ScMn2 (space group C2/m) | ML-r²SCAN | interband ε2 (0.75 eV) 41.0
TaZr2CoAu2In3 (space group Amm2) | ML-r²SCAN | interband ε2 (0.75 eV) 37.9
Ho3AlC3 (space group Pm) | ML-r²SCAN | interband ε2 (0.75 eV) 19.5
Sc3InNiIr9Rh6 (space group P2/m) | ML-r²SCAN | interband ε2 (0.75 eV) 87
Ca17Ag17Se30 (space group Cmc2_1) | ML-r²SCAN | interband ε2 (0.75 eV) 7.1
Ba2Pt6BP (space group R-3m) | ML-r²SCAN | interband ε2 (0.75 eV) 38.9
Gd2Y2Si4Pd7 (space group R3m) | ML-r²SCAN | interband ε2 (0.75 eV) 37.8
Y4Au (space group Pm-3m) | ML-r²SCAN | interband ε2 (0.75 eV) 38.3
Mg3NbIn19Ag6Rh5 (space group Cmcm) | ML-r²SCAN | interband ε2 (0.75 eV) 58
Ba6Mo2Au (space group P-31m) | ML-r²SCAN | interband ε2 (0.75 eV) 26.6
MnZr2Ru (space group Immm) | ML-r²SCAN | interband ε2 (0.75 eV) 42.7
Sc7BiTe6S4 (space group C2/m) | ML-r²SCAN+rVV10 | interband ε2 (0.75 eV) 6.1